compound  symmetry  functional  G-modulus [GPa]
Ta4BGe  P2_1, monoclinic  ML-r²SCAN  145
CoFeSb2O8  P2_1/m, monoclinic  ML-r2SCAN+U  95
Sc3Co12Si4Sn15Ir2  P321, trigonal  ML-r²SCAN  68
Ag8Sn2Hg2Se9S  I-42m  ML-PBEsol  11.8
HfCo3B2  Imma  ML-r²SCAN  164
Ac2Fe3Si4  Cmcm  ML-r²SCAN  55
ScPtRuAu  Pmmm  ML-r²SCAN  89
BeCo4Se5  I-4m2  ML-r²SCAN  31.3